Estimates for ideal, clean interfaces

* Bi(0001) on ZnGeP<sub>2</sub>(110): ML-estimated r2SCAN+rVV10 (remark: this method failed a lab check: work of separation) work of separation (WoS) 0.5 J/m²